# ML estimates for materials that may not exist (not calculations)

When the interface between Ag(001) and TiO2-terminated cubic perovskite-structured SrTiO3(001) is calculated with ML-r²SCAN+rVV10 (remark: this method failed a lab check), the work of separation W_sep is 0.90 J/m².

When the interface between Cd(0001) and orthorhombic perovskite-structured LaGaO3(010) is calculated with ML-r²SCAN+rVV10 (remark: this method failed a lab check), the work of separation W_sep is 1.59 J/m².

We ran ML-DFT-HSE06 on Ta2MoO6 (C2/m) and found that its estimated band-gap energy is 0.52 eV.

When the a-SiO2/a-HfO2 interface with Dy–Tc oxide interlayer (cation ratio 50:50) is calculated with ML-DFT-r2SCAN (remark: a learned potential made the glass; this method failed a lab check; the HfO2 is largely crystalline), the ΔV_th is -0.288 V.

When an IrO2(110) [P42/mnm] contact to CdAs2(100) [I4122], coincidence cell 2 is calculated with ML-r²SCAN+rVV10 with HSE06 band edges (remark: this method failed a lab check), the n-type Schottky barrier is 0.31 eV.

We ran ML-DFT-r2SCAN on CsPO3 (Pbcm) and found that its estimated band-gap energy is 5.82 eV.

We ran ML-r²SCAN+rVV10 with HSE06 band edges on Ce(111) on MgF2(100) (rutile structure) and found that its n-type Schottky barrier is 1.87 eV.

We ran ML-r²SCAN+rVV10 on Mg/Y site exchange in spinel Y2MgSe4 (charge: 0) and found that its close anti-site pair energy is 1.09 eV.

We ran ML-DFT-r2SCAN on Sr3V(OH)S3·H2O (P-1) and found that its static dielectric constant ε_0 is 10.8.

We ran ML-DFT-r2SCAN on a neutral vacant boron site in Mn3ZnB4 (Pmmm) (B-rich) and found that its formation energy E_f is 0.91 eV.

We ran ML-DFT-r2SCAN on InGa5 (P1) and found that its shear modulus is 15.1 GPa.

When Cu3NiPd2O6 (I4122) is calculated with ML-DFT-r2SCAN, the electronic dielectric constant is 8.4.

When the GaAs/Al0.5625Ga0.4375As0.5Sb0.5 heterojunction on a (001) GaAs substrate is calculated with ML-HSE06 with spin–orbit coupling (remark: this method failed a lab check), the E_v(GaAs) - E_v(Al0.5625Ga0.4375As0.5Sb0.5) is -0.41 eV.

We ran ML-r²SCAN on a learned potential's paths on Va_B migration in ZrB2 (P6/mmm) (path: the easiest) and found that its migration barrier is 2.02 eV.

We ran ML-HSE06 with spin–orbit coupling on the Al0.25In0.75P/GaP heterojunction on a (001) InP substrate (remark: this method failed a lab check) and found that its E_c(GaP) - E_c(In0.75Al0.25P) is -0.30 eV.

When Cs2Hg2TeS (Immm) is calculated with ML-r²SCAN+rVV10, quasi-harmonic to first order, the mean linear thermal expansion coefficient at room temperature from r2SCAN is 25.7 10⁻⁶/K.

When In8Al4SbAs11 (Pbcn) is calculated with ML-r²SCAN+rVV10, the electron band mass is 0.083 m₀.

We ran ML-r²SCAN with HSE06's shift on glassy 76Ta2O5-16Y2O3-8Al2O3 (mol%) (remark: a learned potential made the glass; this method failed a lab check) and found that its estimated E_Tauc is 4.78 eV.

We ran ML-DFT-r2SCAN on a neutral vacant sulfur site in RhBi3S6 (P-31c) (S-rich) and found that its formation energy E_f is 1.49 eV.

When the (100) surface of DyAl (Pm-3m) is calculated with ML-DFT-r2SCAN, the surface formation energy is 1.43 J/m².

We ran ML-r²SCAN+rVV10 with HSE06 band edges on Bi(0001) on CaMoO4(112) (scheelite structure) and found that its n-type Schottky barrier is 0.67 eV.

We ran ML-r²SCAN+rVV10 with HSE06 band edges on the interface between Re(0001) and baryte-structured BaSO4(001) and found that its n-type Schottky barrier is 3.84 eV.

We ran ML-r²SCAN+rVV10 on C22H12N6PtS4 (P-1) and found that its formation energy from the elements is 0.11 eV per atom.

We ran ML-DFT-r2SCAN on a neutral vacant tantalum site in Ta5Ca3 (I4/mcm) (Ta-rich) and found that its formation energy E_f is 1.82 eV.

When Sr3Sc2O5I2 (I4/mmm) is calculated with ML-HSE06+D3, the formation energy from the elements is -3.11 eV per atom.

We ran ML-rev-vdW-DF2 on NbMoO4(0 0 1) (Pm) and found that its surface formation energy is 1.12 J/m².

When fluorine substituting for oxygen in Mg5BaO6 (C2/m) is calculated with ML-r²SCAN with HSE06 band edges (remark: further charges may be stable), the (+/0) donor level above the valence band is 4.71 eV.

When Sn12Te9SeS2 (R3m) is calculated with ML-DFT-HSE06, the electronic dielectric constant is 28.2.

We ran ML-HSE06 with spin–orbit coupling on the Cd0.875Zn0.125Se/Al0.375Ga0.625As0.5625Sb0.4375 heterojunction on a (001) ZnTe substrate (remark: this method failed a lab check) and found that its E_c(Al0.375Ga0.625As0.5625Sb0.4375) - E_c(Zn0.125Cd0.875Se) is 0.61 eV.

We ran ML-DFT-HSE06 on potassium substituting for barium in Ba7SiN6 (Pbcn) (remark: further charges may be stable) and found that its (+/0) donor level above the valence band is 0.18 eV.

When Ca2Ti5O12 (P-1) is calculated with ML-DFT-r2SCAN, the optical dielectric constant calculated with r2SCAN is 5.02.

We ran ML-DFT-r2SCAN on TmFe3Si2(0 0 1) (Pmmn) and found that its surface formation energy is 1.93 J/m².